Estimates from a network trained on simulations (not first-principles results):

crystal, symmetry, system, functional, remark, result
"TiSi(210) [Pnma]/AlSb(111)B [F-43m], coincidence cell 3", -, -, ML-r2SCAN+rVV10, this method failed a lab check, W_sep 1.48 J m⁻²
HfSnGeAsAu10, P4/mmm, -, ML-r²SCAN, -, Drude plasma energy ħΩ_p 4.81 eV
triclinic Ge4CO8, P1, -, ML-r²SCAN, -, compression modulus 18.3 GPa
hexagonal La2Hf3Zr6Zn33Ge2, P-62m, -, ML-r²SCAN, -, enthalpy of formation -0.32 eV per atom
amorphous Ba50Zr50 oxide, -, -, ML-r2SCAN with HSE06's shift, a learned potential made the glass; this method failed a lab check, estimated optical band gap (Tauc) 5.09 eV
amorphous B64Al19Si17 oxynitride with 50% N, -, -, ML-r2SCAN with HSE06's shift, a learned potential made the glass; this method failed a lab check, estimated optical band gap (Tauc) 4.90 eV
Y5Ge3/AlSb(001), -, -, ML-r2SCAN with HSE06 band edges, this method failed a lab check, Schottky barrier Φn 0.62 eV
CaMgSb4O7, I4/mmm, -, ML-r2SCAN+rVV10, -, compression modulus 54 GPa
a-Ta0.86Ti0.11Ca0.03O2.4, -, -, ML-r2SCAN with HSE06's shift, a learned potential made the glass; this method failed a lab check, estimated optical band gap (Tauc) 4.52 eV
monoclinic Rb2AcUTe4, P2/m, -, ML-r2SCAN+rVV10, without LO-TO splitting, highest optical phonon frequency at Γ 135 cm^-1
CdTa2O6, Pnma, "Cd migration by the interstitial mechanism, charge: 2, path: the easiest", ML-r2SCAN on a learned potential's paths, -, activation energy for migration 2.10 eV
cubic MnMgGa, F-43m, -, "ML-r2SCAN, from the Fermi surface", -, direction-averaged plasma frequency 4.55 eV
amorphous SiO2/HfO2 with an oxide layer of 75% Mo and 25% Be, -, -, ML-r²SCAN, a learned potential made the glass; this method failed a lab check; the HfO2 is largely crystalline, Vth shift -0.121 V
Zr/3C-SiC(001), -, -, ML-r²SCAN, -, interface energy E_int 0.68 J m⁻²
"In0.5Ga0.5P/GaP heterostructure, strained to GaAs (001)", -, -, ML-HSE06+SOC, this method failed a lab check, conduction band step from In0.5Ga0.5P to GaP -0.16 eV
tungsten, -, dilute limit of Ge doping, ML-r²SCAN, -, solution energy E_sol (elemental solute reference) 1.20 eV